Surrogate-model predictions

Within ML-r2SCAN, the -4 state of substitutional Sr on the Ga sublattice diffusing with a Ga vacancy in wurtzite GaN is found to have a rate-limiting migration barrier of 2.58 eV.
The -1 state of Bi on Si moving with a neighbouring V_Si in SiC (space group P63mc) (4H) was studied in estimated r2SCAN, where its migration enthalpy equals 4.26 eV.
Within ML-r2SCAN, vacancy-assisted Ru on C sites (with V_C) in charge state 0 in C (space group Fd-3m) (diamond-cubic) is found to have a long-range migration barrier of 8.01 eV.
Within estimated HSE06, diffusing Bi interstitials [-1] in ZrSiO4 (zircon-type) is found to have a rate-limiting migration barrier of 0.44 eV.